Machine-learning estimates, not calculations

With estimated r²SCAN+rVV10, we obtain for a Pnnm In4Se3(010)/Fm-3m HfO2(111) junction a work of separation of 0.24 J/m².
With estimated r²SCAN+rVV10, we obtain for a P6_3/mmc Ta2GaC(0001)/P-3m1 Ag2BaS2(0001) junction (remark: this method failed a lab check: work of separation) a work of separation of 2.11 J/m².
With estimated r²SCAN+rVV10, we obtain for a Cmmm Nb5B6(010)/Fm-3m CsH(100) junction (remark: this method failed a lab check: work of separation) a work of separation of 1.13 J/m².
Calculations on P21/m PbTi3O7(100) on Fd-3m Ca2Nb2O7(110) with estimated r²SCAN+rVV10 yield a work of separation of 1.05 J/m².
With estimated r²SCAN+rVV10, we obtain for an I-42m Cu2ZnGeS4(110)/R-3m SnSb2Te4(0001) junction a work of separation of 0.34 J/m².
With estimated r²SCAN+rVV10, we obtain for a Pm-3m Pd3Sn(100)/R-3m NaYS2(0001) junction (remark: this method failed a lab check: work of separation) a work of separation of 0.64 J/m².
Calculations on the Ag(001)–VN(110) interface with estimated r²SCAN+rVV10 (remark: this method has passed no lab check, and failed one on pairs that react) yield a work of separation of 1.97 J/m².
Calculations on a P6_3/mmc Hf(0001)/Pm-3m MgAg(100) junction with estimated r²SCAN+rVV10 yield a work of separation of 2.74 J/m².
Calculations on a P6_3/mmc Mg(0001)/P-3m1 Ge2As2Te5(0001) junction with estimated r²SCAN+rVV10 (remark: this method failed a lab check: work of separation) yield a work of separation of 0.77 J/m².
Calculations on Cmcm YSi(010) on Immm V3B4(001) with estimated r²SCAN+rVV10 yield a work of separation of 2.54 J/m².
With estimated r²SCAN+rVV10, we obtain for a P-6m2 WC(10-10)/R-3m Sr2NI(0001) junction (remark: this method failed a lab check: work of separation) a work of separation of 0.3 J/m².
With estimated r²SCAN+rVV10, we obtain for a C2/m Ni3Sn4(001)/Fm-3m Co2MnSn(111) junction a work of separation of 3.44 J/m².
With estimated r²SCAN+rVV10, we obtain for a Pa-3 CuS2(100)/P-4m2 AlInAs2(001) [zincblende (100)] junction (remark: this method failed a lab check: work of separation) a work of separation of 0.66 J/m².
With estimated r²SCAN+rVV10, we obtain for a P6_3/mmc Hf(10-11)/Fd-3m Bi2Ir2O7(111) junction a work of separation of 5.63 J/m².
Calculations on a Pm-3m LaPb3(100)/Pnma TiB(001) junction with estimated r²SCAN+rVV10 yield a work of separation of 2.29 J/m².
Calculations on a Pm-3m NbIr3(100)/R-3m KBiS2(11-20) junction with estimated r²SCAN+rVV10 (remark: this method failed a lab check: work of separation) yield a work of separation of 2.26 J/m².